Surrogate-model predictions

Task: estimate the ML-estimated HSE result for As on the N site paired with Ta on the Ga site in wurtzite gallium nitride in P6₃mc, #186 (remark: shallow levels aren't counted).
Answer: (+/0) charge transition level above the VBM 2.82 eV

Q: What does ML-estimated HSE give for Si migration by the interstitial mechanism in LaAlO3 in R-3c (rhombohedral, charge 0)?
A: The migration barrier is 1.31 eV.

Task: estimate the ML-HSE result for interstitial Fe next to interstitial Ni in diamond cubic Si in Fd-3m.
Answer: E_bind (energy released on pairing) for Fermi level at the conduction band minimum 0.18 eV

Q: What does ML-HSE give for I on the O site paired with an interstitial H atom in β-gallium(III) oxide in C2/m, #12 (remark: shallow levels aren't counted)?
A: The (4+/3+) charge transition level above the VBM is 0.31 eV.

Q: What does ML-predicted HSE give for C on Si's site next to Pt on C's site in 4H-SiC in P63mc (remark: shallow levels aren't counted)?
A: The (2+/+) charge transition level above the VBM is 0.78 eV.

Task: estimate the ML-HSE result for Mo on the Zn site paired with Y on the Zn site in zinc-blende ZnSe.
Answer: E_bind (energy released on pairing) for Mo(Zn)[2+] + Y(Zn)[+] -> (Mo(Zn)–Y(Zn))[3+] -0.56 eV

Q: What does ML-estimated r²SCAN give for v(N)-mediated Te(N) diffusion in wurtzite aluminum nitride (+4 charge state)?
A: The migration barrier is 3.43 eV.

Task: estimate the ML-estimated HSE result for Coᵢ diffusion in bixbyite yttria (neutral).
Answer: migration barrier 0.81 eV

Q: What does ML-estimated HSE give for Be on the Al site paired with Ge on the Al site in alpha-aluminum oxide (remark: shallow levels aren't counted)?
A: The (0/2-) charge transition level above the VBM is 6.08 eV.

Q: What does estimated HSE give for Re on the Zr site paired with an interstitial Ni atom in monoclinic zirconium dioxide?
A: The E_bind (energy released on pairing) for Re(Zr)[-] + Niᵢ[0] -> (Re(Zr)–Niᵢ)[-] is 0.79 eV.

Q: What does estimated HSE give for F on O's site next to La on Hf's site in monoclinic HfO2 in P21/c?
A: The E_bind (energy released on pairing) for neutral pair from neutral constituents is 5.35 eV.

Q: What does surrogate r²SCAN give for Wᵢ diffusion in rhombohedral lithium tantalate (+3 charge state)?
A: The migration barrier is 2.68 eV.

Q: What does ML-predicted HSE give for Al migration by the interstitial mechanism in ZnS in F-43m (zinc-blende, charge +3)?
A: The migration barrier is 1.54 eV.

Q: What does ML-predicted HSE give for Sr on the Si site paired with Zr on the Si site in quartz (silica) in P3₂21, #154 (remark: shallow levels aren't counted)?
A: The (-/2-) charge transition level above the VBM is 3.59 eV.

Task: estimate the estimated r²SCAN result for Cdᵢ diffusion in zinc-blende aluminum arsenide (+2 charge state).
Answer: migration barrier 0.63 eV

Q: What does estimated HSE give for interstitial Cu next to interstitial Fe in zinc-blende GaP in F-43m (remark: shallow levels aren't counted)?
A: The (2+/+) charge transition level below the CBM is 1.52 eV.

Task: estimate the ML-predicted HSE result for Ta on the B site paired with Y on the B site in h-boron nitride in P6₃/mmc, #194.
Answer: E_bind (energy released on pairing) for Fermi level in the middle of the gap 0.97 eV

Q: What does ML-estimated HSE give for Nb on the Sc site paired with Sb on the Sc site in C-type scandia?
A: The E_bind (energy released on pairing) for Nb(Sc)[0] + Sb(Sc)[0] -> (Nb(Sc)–Sb(Sc))[0] is 0.39 eV.

Q: What does ML-HSE give for Mn on the Ti site paired with Sn on the Ti site in rutile titanium dioxide in P4₂/mnm, #136?
A: The E_bind (energy released on pairing) for Mn(Ti)[2+] + Sn(Ti)[0] -> (Mn(Ti)–Sn(Ti))[2+] is -0.01 eV.

Q: What does surrogate HSE give for Al on La's site next to interstitial vanadium (V, which isn't a vacancy) in hexagonal La2O3 in P-3m1?
A: The E_bind (energy released on pairing) for Al(La)[0] + vanadiumᵢ[-] -> (Al(La)–vanadiumᵢ)[-] is 0.96 eV.

Q: What does ML-predicted HSE give for In on Ca's site next to interstitial Mn in CaF2 in Fm-3m?
A: The E_bind (energy released on pairing) for Fermi level at the conduction band minimum is 0.24 eV.

Q: What does estimated HSE give for Zr on the Ga site paired with an interstitial vanadium atom in zinc-blende gallium arsenide in F-43m, #216?
A: The E_bind (energy released on pairing) for Zr(Ga)[+] + vanadiumᵢ[0] -> (Zr(Ga)–vanadiumᵢ)[+] is 0.3 eV.

Task: estimate the estimated HSE result for F on the S site paired with Nb on the Mo site in 2H-molybdenum disulphide in P6₃/mmc, #194.
Answer: E_bind (energy released on pairing) for Fermi level at the conduction band minimum 0.19 eV

Q: What does surrogate r²SCAN give for v(Si)-mediated Ti(Si) diffusion in fluorite-type cobalt disilicide?
A: The migration barrier is 1.86 eV.

Q: What does ML-estimated HSE give for Zr on the Si site paired with an interstitial H atom in beta-silicon nitride (remark: shallow levels aren't counted)?
A: The (-/2-) charge transition level above the VBM is 5.16 eV.

Q: What does ML-estimated HSE give for Re on the In site paired with Te on the O site in monoclinic IGZO (InGaZnO₄) in P2/m, #10 (ordered arrangement of the alloy atoms)?
A: The E_bind (energy released on pairing) for Fermi level in the middle of the gap is 0.3 eV.

Task: estimate the ML-predicted HSE result for Ag at a substitutional site paired with La at a substitutional site in diamond-cubic germanium (remark: shallow levels aren't counted).
Answer: (-/2-) charge transition level above the VBM 0.64 eV

Task: estimate the ML-estimated HSE result for Gaᵢ diffusion in bulk 2H-tungsten disulfide (+1 charge state).
Answer: migration barrier 1.27 eV

Q: What does surrogate r²SCAN give for Clᵢ diffusion in rock-salt magnesium oxide (+1 charge state)?
A: The migration barrier is 1.29 eV.

Q: What does ML-estimated HSE give for Al on the In site paired with Ca on the In site in bixbyite indium(III) oxide in Ia-3, #206?
A: The E_bind (energy released on pairing) for Al(In)[0] + Ca(In)[0] -> (Al(In)–Ca(In))[0] is 0.44 eV.

Q: What does estimated HSE give for Mg on C's site next to interstitial Mn in C in Fd-3m (remark: shallow levels aren't counted)?
A: The (2+/+) charge transition level below the CBM is 4.31 eV.

Q: What does ML-HSE give for Ca on Sn's site next to Ga on Sn's site in rutile SnO2 in P42/mnm?
A: The E_bind (energy released on pairing) for Fermi level in the middle of the gap is 0.03 eV.